Rough figures, taken from calculations and perturbed at random.

Based on approximate DFT-HSE06, the interface segregation energy with respect to a bulk-like site in InP for substitutional Zn on the Ga or In site at the In₀.₅Ga₀.₅As/InP(001) heterointerface (1.43×10¹⁴ cm⁻²) is estimated at about -0.27 eV.
For reference, the approximate DFT-r2SCAN interface segregation energy with respect to a bulk-like site in In₀.₅Ga₀.₅As for C in place of As or P at the interface of In0.5Ga0.5As on InP(001) (1.43×10¹⁴ per cm²) is 0.11 eV.
The approximate DFT-HSE06 binding energy for neutral pair from neutral constituents (energy released on pairing) for a defect pair of a Ge atom occupying a Si lattice site and the Si vacancy in beta-Si₃N₄ (remark: Ge_Si–v_Si can rearrange into a lower defect; v_Si can rearrange into a lower defect) is 0.45 eV.
The short answer is that the approximate r2SCAN+rVV10 with HSE06 band edges ΔE_c (TlInTe₂ relative to Nd₂O₂Se) for tetragonal TlInTe₂ (110) deposited on trigonal Nd₂O₂Se (0001) (remark: 4f levels left out) is -1.8 eV.
For the work of separation for cubic ThSe (100) deposited on tetragonal TaRu (101), the approximate r2SCAN+rVV10 value is 2.1 J/m^2.
Approximate DFT-HSE06 predicts the binding energy for neutral pair from neutral constituents (energy released on pairing) for a defect pair of an O atom occupying an As lattice site and a Si atom occupying a Ga lattice site in ZB GaAs to be 1.63 eV.
Approximate r2SCAN+rVV10 with HSE06 band edges predicts the ΔE_v (Te relative to HfO₂) for trigonal Te (101̄0) deposited on cubic HfO₂ (110) to be 2.48 eV.
The approximate HSE06 + spin-orbit coupling ΔE_v (In₀.₄₃₇₅Al₀.₀₆₂₅Ga₀.₅P relative to In₀.₃₁₂₅Al₀.₆₈₇₅As₀.₁₈₇₅P₀.₈₁₂₅) for In₀.₄₃₇₅Al₀.₀₆₂₅Ga₀.₅P/In₀.₃₁₂₅Al₀.₆₈₇₅As₀.₁₈₇₅P₀.₈₁₂₅ on GaAs(110) is about 0.3 eV.
This section concerns substitutional As on Si site 11, coordinated by 4 Ti and 3 Si, on the film side of the interface between Si and amorphous Ti₀.₅₀Si₀.₅₀ (wide sample 5), whose ΔΦ_Bn in approximate r2SCAN (Ansatz, on VASP's structure) is 0.0 eV.
Here the upper limit of the migration energy for three-dimensional diffusion for Ga hopping between interstitial positions in ordered Hf₀.₅Zr₀.₅O₂ (Pc, ordered ferroelectric, 3+ charge state) is given by approximate DFT-r2SCAN as about 3.20 eV.
For a system consisting of migration of the Pt_W–V_W pair in W (Im3̄m, bcc), the approximate DFT-r2SCAN single-vacancy formation energy is 3.67 eV.
Modelling substitutional Sc on the Al or Ga site at the Al₀.₅Ga₀.₅As/GaAs(001) heterointerface (1.56×10¹⁴ cm⁻²) with approximate DFT-HSE06, one finds that the interface segregation energy with respect to a bulk-like site in GaAs is about -0.05 eV.
Going by approximate DFT-r2SCAN, the solute-vacancy binding energy (positive = attractive) for vanadium migration by the vacancy mechanism in Ni (Fm-3m, fcc, on Ni's site, paired with a vacancy of Ni) should be -0.03 eV.
The approximate DFT-r2SCAN number for the grain boundary segregation free energy of a solid solution of osmium in copper at a temperature of 550 K is -0.08 eV.
Evaluating the unrelaxed W_sep for AuPt on amorphous SiO2 (remark: a learned potential made the glass) with approximate DFT-r2SCAN gives about 0.07 J/m^2.
For the ΔE_c (ZnSe₀.₆₈₇₅Te₀.₃₁₂₅ relative to Hg₀.₃₁₂₅Zn₀.₆₈₇₅S) of HgₓZn₁₋ₓS (x = 0.3125)/ZnSe₁₋ₓTeₓ (x = 0.3125) on GaAs(001), approximate HSE06 + spin-orbit coupling yields about 0.51 eV.
In the approximate r2SCAN with HSE06 band edges description of the Cr/AlSb (001) contact (remark: this method failed a lab check: a barrier's change between two contacts on one III–V crystal; this method failed a lab check: a barrier's change between two nitrides or other such compounds on Si or Ge), the Schottky barrier height for electrons is 1.73 eV.
